The numbers that follow are not calculations or measurements: all are machine-learned estimates of what the specified method would give. Some random noise has been added.

We consider vanadium at an interstitial site added to a vacancy with two B on neighbouring lattice sites in germanium, for which the ML-predicted hybrid DFT (HSE06) trapping energy (energy released when the neutral cluster binds one more neutral interstitial) is 5.03 eV.
What does ML-predicted hybrid DFT (HSE06) give for the binding energy of the complex (neutral defects, positive if bound) of the B(Ge)–Hf(Si) center in zinc blende SiGe (an ordered alloy)? about 0.7 eV.
Estimated binding energy (positive if they attract) (between neutral defects) for interstitial Al next to interstitial B in diamond-cubic Ge (Fd-3m) (ML-predicted hybrid DFT (HSE06)): about 2.1 eV.
Density functional theory with ML-predicted hybrid DFT (HSE06) puts the total complex binding energy (summed formation energies of the neutral constituents minus that of the neutral cluster) for the vacancy-dopant cluster PBi3V in diamond-cubic Ge (Fd-3m) at 6.06 eV.
Property: binding energy (positive if they attract) (between neutral defects); system: the (Ag_i–Cr_i) defect complex in zinc blende SiGe (F-43m, ordered alloy structure); ML-predicted hybrid DFT (HSE06) value: about 0.9 eV.
The ML-predicted hybrid DFT (HSE06) value of the binding energy Eb (neutral defects, energy cost of separating the pair) for Li_Si-P_Si in diamond cubic silicon (Fd-3m) is about 2.2 eV.
This section concerns Al on Si's site next to interstitial F in diamond cubic Si (Fd-3m), whose association energy (neutral defects, energy released on pairing) in ML-predicted hybrid DFT (HSE06) is 1.78 eV.
Property: complex binding energy for neutral defects (> 0 is attractive); system: Mo on Ge's site next to interstitial Pt in diamond-cubic Ge (Fd-3m); ML-predicted hybrid DFT (HSE06) value: 2.1 eV.
In ML-predicted hybrid DFT (HSE06), the total cluster binding energy associated with a monovacancy with two In and one Mg substituted in its first shell in Ge (remark: all defects neutral) is 3.3 eV.
The predicted attachment energy (one extra neutral interstitial joining a neutral cluster, positive if bound) for a vacancy whose nearest neighbours include three Be in α-germanium with a single Cl interstitial attached, using ML-predicted hybrid DFT (HSE06), is 4.82 eV.
